Estimates for ideal, clean interfaces

| Compound | Theory | Remark | Work of separation [J/m²] |
|---|---|---|---|
| monoclinic ZrSe$_3$ (001) covered by tetragonal Cr$_5$B$_3$ (101) | ML-predicted r²SCAN+rVV10 | this method failed a lab check: work of separation | 2.4 |
| cubic ZnS (110) covered by orthorhombic ZnSiN$_2$ (010) | ML-predicted r²SCAN+rVV10 | - | 1.04 |
| orthorhombic LaOS (201) covered by tetragonal SrS$_2$ (112) | ML-predicted r²SCAN+rVV10 | - | 0.84 |
| monoclinic CoGe (110) covered by AlB2-type ThNi$_2$ (0001) | ML-predicted r²SCAN+rVV10 | - | 3.9 |
| Fm-3m CsF(100) on Pna21 BiInO3(110) | ML-predicted r²SCAN+rVV10 | - | 0.48 |
| rhombohedral RbLuS$_2$ (10$\bar{1}$4) covered by orthorhombic BaZnOS (010) | ML-predicted r²SCAN+rVV10 | - | 0.47 |
| Sc (0001)/AlF$_3$ (01$\bar{1}$2) | ML-predicted r²SCAN+rVV10 | this method failed a lab check: a work of adhesion's change between two substrates | 1.39 |
| Ba (110)/HfC (110) | ML-predicted r²SCAN+rVV10 | this method has passed no lab check, and failed one on pairs that react | 2.29 |
| cubic LiCl (100) covered by cubic BaS (100) | ML-predicted r²SCAN+rVV10 | - | 0.35 |
| antifluorite Rh$_2$P (111) covered by face-centered cubic Pt (111) | ML-predicted r²SCAN+rVV10 | - | 3.19 |
| orthorhombic FeAl$_6$ (001) covered by cubic LaTe (100) | ML-predicted r²SCAN+rVV10 | - | 1.27 |
| cubic LaSe (100) covered by cubic TiW (110) [bcc (110)] | ML-predicted r²SCAN+rVV10 | - | 1.96 |
| orthorhombic ZrSi (010) covered by tetragonal Ni$_3$P (100) | ML-predicted r²SCAN+rVV10 | - | 3.27 |
| NaCl-type NdN (100) covered by monoclinic Cu$_2$SnS$_3$ (010) | ML-predicted r²SCAN+rVV10 | - | 1.36 |
| Zr(0001) on Li3PO4(110) (lithiophosphate structure) | ML-predicted r²SCAN+rVV10 | this method failed a lab check: a work of adhesion's change between two substrates | 0.92 |
| cubic Laves phase YRh$_2$ (111) covered by hexagonal SrPd$_5$ (10$\bar{1}$0) | ML-predicted r²SCAN+rVV10 | - | 4.04 |
| C2/m CoGe(100) on P63/mmc Cr2AlC(0001) | ML-predicted r²SCAN+rVV10 | - | 4.3 |
| tetragonal CuAu (110) covered by hexagonal Hf (10$\bar{1}$0) | ML-predicted r²SCAN+rVV10 | - | 3.84 |
| tetragonal Ta$_3$B$_2$ (110) covered by cubic TiRu (100) | ML-predicted r²SCAN+rVV10 | - | 5.31 |
| Mg (0001)/Ni$_2$B (101) | ML-predicted r²SCAN+rVV10 | this method has passed no lab check, and failed one on pairs that react | 2.95 |
| inverse perovskite Ti$_3$InN (111) covered by cubic YIr$_2$ (111) | ML-predicted r²SCAN+rVV10 | - | 3.83 |
| In (101)/Al$_2$SiO$_5$ (001) | ML-predicted r²SCAN+rVV10 | this method failed a lab check: a work of adhesion's change between two substrates | 0.78 |
| P4132 Nb3Al2C(100) on P63/mmc Zn(0001) | ML-predicted r²SCAN+rVV10 | - | 2.72 |
| Zn (0001)/Ti-ended Ti$_2$SnC (0001) | ML-predicted r²SCAN+rVV10 | this method has passed no lab check, and failed one on pairs that react | 3.3 |
| P63mc MoN(11-20) on Fm-3m Ac(110) | ML-predicted r²SCAN+rVV10 | - | 2.35 |
| body-centered cubic Na (110) covered by hcp Er (0001) | ML-predicted r²SCAN+rVV10 | - | 1.05 |
| inverse perovskite Ti$_3$InN (100) covered by hexagonal NbB$_2$ (10$\bar{1}$1) | ML-predicted r²SCAN+rVV10 | - | 3.69 |
| cubic BaSe (100) covered by hexagonal Ti (10$\bar{1}$0) | ML-predicted r²SCAN+rVV10 | this method failed a lab check: work of separation | 1.57 |
| trigonal ThCu$_2$P$_2$ (10$\bar{1}$1) covered by NaCl-type InTe (111) | ML-predicted r²SCAN+rVV10 | this method failed a lab check: work of separation | 0.71 |
| Pnma PtSi(011) on Pmn21 AgCd2GaS4(110) | ML-predicted r²SCAN+rVV10 | this method failed a lab check: work of separation | 1.25 |
| Pm-3m ZrIr3(100) on Fdd2 PtF4(110) | ML-predicted r²SCAN+rVV10 | this method failed a lab check: work of separation | 4.13 |
| tetragonal InGaSb$_2$ (100) [zincblende (110)] covered by face-centered cubic Au (100) | ML-predicted r²SCAN+rVV10 | this method failed a lab check: work of separation | 1.47 |